| Crystal | Symmetry | Method | Estimated energy band gap [eV] |
|---|---|---|---|
| Ge(NH3)2F4 | P21/c | ML-HSE06 | 7.74 |